β-Al0.25In0.5Ga1.25O3/β-Al1.5In0.25Ga0.25O3 heterostructure (substrate: β-Ga2O3(−201)) by an ML model of a dielectric-dependent hybrid + spin-orbit coupling (remark: this method failed a lab check) => electron barrier from the first layer into the second 1.03 eV
tetragonal Bi2 Cl1 O4 Y1(001) (space group #123), from the bulk band edges by ML-r2SCAN => ionization potential 7.02 eV
Na2MgZnBi2 (space group Ibam) by ML-r2SCAN+rVV10 => hole mass 0.35 m_e
MgCoSn2V3(BO4)6 (space group P1) by ML-r2SCAN+U => estimated band gap 0.81 eV
P63/mmc La(0001) on R-3m Sr2NI(0001) by ML-r2SCAN+rVV10 (remark: this method failed a lab check) => work of separation 0.67 J/m²
Co3Cd in contact with a-Al2O3 by ML-r2SCAN (remark: a learned potential made the glass) => unrelaxed work of separation 0.67 J/m²
tetragonal Cr2 Li1 Ta1(001) (space group #123) by ML-r2SCAN => work function 2.87 eV
non-crystalline tantalum barium oxide (Ta0.85Ba0.15O2.275) by ML-r2SCAN (remark: a learned potential made the glass) => static dielectric constant 18.2
FrTlSb (space group C2/m), (10-1) surface by ML-r2SCAN+rVV10 => ionization potential 2.87 eV
rhombohedral B1 Co1(10-14) (space group #166) by ML-PBEsol => surface energy 2.48 J/m2
AgMg(110)–rhombohedral oxyfluoride-type yttrium oxyfluoride (0001) interface by ML-r2SCAN+rVV10 (remark: this method failed a lab check) => work of separation 0.46 J/m²
Al0.6875Ga0.3125As0.5625P0.4375/aluminum arsenide heterostructure (substrate: AlAs0.75P0.25(001)) by ML-HSE06 + spin-orbit coupling (remark: this method failed a lab check) => hole barrier from the first layer into the second -0.02 eV